formula, space group, method, formation energy from the elements [eV/atom]
orthorhombic CuCrAs, "Pnma, orthorhombic", ML-DFT (r2SCAN), -0.13
ScHf2Zn3, P4/mmm, ML-DFT (r2SCAN), -0.28
ZnSnSiO5, P-1, ML-r²SCAN+rVV10, -2.26
monoclinic Cs₃NbH₈, "Cm, monoclinic", ML-DFT (r2SCAN), -0.29